Estimated by a model fitted to DFT

We ran ML-predicted DFT-HSE06 on the As–Mg complex (As_O–Mg_Al) in theta-Al2O3 in #12 and found that its binding energy of the complex for Fermi level at the conduction band minimum (> 0 is attractive) is -0.77 eV.
When Cd on Zn's site next to O on Te's site in ZnTe in F-43m is calculated with ML-predicted DFT-HSE06, the binding energy of the complex for neutral pair from neutral constituents (> 0 is attractive) is 0.31 eV.
We ran ML-estimated DFT-HSE06 on the Cl–vacancy complex (Cl_N–Va_N) in wurtzite GaN in #186 and found that its binding energy of the complex for Fermi level at the conduction band minimum (> 0 is attractive) is 1.26 eV.
When In on Sn's site next to Ti on Sn's site in alpha-SnO in P4/nmm is calculated with ML-predicted DFT-HSE06, the binding energy of the complex for In_Sn′ + Ti_Sn^× ⇌ (In_Sn-Ti_Sn)′ (> 0 is attractive) is -0.01 eV.